ML-DFT-HSE06 gives TlCuTiSe3 in P21/m an estimated band gap of 0.7 eV. ML-r²SCAN+rVV10 with HSE06 band edges predicts that NiSb (10-10) [P63/mmc]/ZnIn2Te4 (001) [I-4], lattice match 2 (remark: this method failed a lab check) has an electron barrier of 0.8 eV. ML-r²SCAN+rVV10 gives the (111) surface of NaClF4 in I4/mcm a surface energy of 0.3 J/m². ML-r²SCAN with HSE06 band edges predicts that Si_Ga in Ba2InGaO5 in Imma (remark: further charges may be stable) has a transition level above valence band (+1/0) of 2.9 eV. ML-r²SCAN+U+rVV10 predicts that MgF3 in P-1 (remark: without LO-TO splitting) has a highest zone-center phonon frequency of 631 cm⁻¹. ML-r²SCAN+rVV10 with HSE06 band edges predicts that the Y (0001)/quartz-structured GeO2 (0001) interface has an electron barrier of 0.7 eV. ML-DFT-r2SCAN gives Mn4AuGeN2 (21-30) in P-6m2 a surface energy of 1.2 J/m². ML-DFT-r2SCAN gives the interface between MoNi3 and ZnSe (001) an interface energy of 1.4 J/m². ML-DFT-HSE06 predicts that La2Ni7Ge2As4 in Cm has an estimated band gap of 0.0 eV. ML-DFT-r2SCAN predicts that amorphous Zr76B18Ti6 alloy (remark: a learned potential made the glass; the modulus is about 15% above a fully relaxed glass's) has a Young's modulus of 83 GPa. ML-DFT-r2SCAN predicts that ordered Nb0.5Ta0.5Sb (001) in P4/mmm has an adsorption energy of F by r2SCAN of -0.8 eV. ML-r²SCAN+U and HSE06 gives Y2MnGe2O7 in P-421m a static dielectric constant of 13. ML-DFT-r2SCAN predicts that Gd2Pt2Cd in P4/mbm has a plasma frequency of 3.8 eV. ML-r²SCAN+rVV10 predicts that MgZn2TeS2 in P6422 has a mean lattice thermal conductivity with one isotope of each element at 300 K by the Boltzmann equation in r2SCAN of 5 W/(m K). ML-r²SCAN+rVV10 predicts that amorphous Fe82Ge12Te6 oxide (remark: a learned potential made the glass) has a formation energy of -1.9 eV/atom. ML-r²SCAN+rVV10 gives the Al (111)/Al2SiO5 (001) interface (remark: this method failed a lab check) a work of separation of 0.9 J/m². ML-DFT-r2SCAN predicts that amorphous 81.7MgO–18.3Y2O3 (mol%) (remark: a learned potential made the glass) has a formation energy of -3.0 eV/atom. ML-r²SCAN+rVV10 predicts that Na2LiNpS4 in P2/m (remark: without LO-TO splitting) has a highest zone-center phonon frequency of 345 cm⁻¹. ML-r²SCAN with HSE06's shift predicts that amorphous 48.9SiO2–34GeO2–6.4Bi2O3–10.6BaO (mol%) (remark: a learned potential made the glass; this method failed a lab check) has an estimated Tauc gap of 5.0 eV. ML-DFT-r2SCAN predicts that MgWCr2N6 in R3m (temperature: 300) has a mean lattice thermal conductivity with one isotope of each element at 300 K by the Boltzmann equation in r2SCAN of 54 W/(m K). ML-DFT-r2SCAN predicts that NiSb2 on α-Ga2O3(0001) has an interface energy of 1.4 J/m². ML-DFT-r2SCAN predicts that a-SiO2/(B,Sc)Ox/a-HfO2 (interlayer with B:Sc = 50:50 and 10.9×10¹⁴ cations cm⁻²) (remark: a learned potential made the glass; this method failed a lab check; the HfO2 is largely crystalline) has a threshold shift of -0.17 V. ML-DFT-r2SCAN gives a La/a-HfSiO4 stack, with 7 interfacial O atoms per nm² (remark: a learned potential made the glass; this method failed a lab check) an effective work function of 3.6 eV. ML-DFT-r2SCAN predicts that NbFe2Co2Ni5 in Pnna has a plasma frequency of 3.4 eV. ML-r²SCAN+rVV10 with HSE06 band edges gives the NaCl (100) [Fm-3m]/LaAlO3 (01-12) [R-3c] heterojunction, lattice match 3 a valence offset (film less substrate) of -1.6 eV. ML-DFT-r2SCAN predicts that ordered Mg2Ge0.5Si0.5 in R-3m (300 K) has an isotopically pure lattice thermal conductivity of 7 W/(m K). an ML model of a dielectric-dependent hybrid+SOC predicts that the junction between β-AlGaO3 and β-Ga2O3, (001) orientation, at the in-plane lattice constant of β-Al0.25Ga1.75O3 (remark: this method failed a lab check) has a hole barrier from the first layer into the second of -0.1 eV. ML-r²SCAN+rVV10 with HSE06 band edges gives the MoSi2 (110)–single-layer GaTe interface (remark: this method failed a lab check) an electron barrier of 0.5 eV. ML-r²SCAN+rVV10 predicts that amorphous Co57W27Hf12Y4 oxynitride with 40% N (remark: a learned potential made the glass) has a formation energy of -1.6 eV/atom. ML-DFT-r2SCAN predicts that NbLaO4 in I-4 has a mean electron effective mass of 3 electron masses. ML-r²SCAN+rVV10 with HSE06 band edges gives I41md NbP(001) on Fm-3m KF(100) (remark: this method failed a lab check) an electron barrier of 1.0 eV. ML-DFT-r2SCAN predicts that amorphous SiO2/HfO2 with an oxide layer of Bi, at 10.9×10¹⁴ cations/cm² (remark: a learned potential made the glass; this method failed a lab check; the HfO2 is largely crystalline) has a threshold shift of -0.72 V.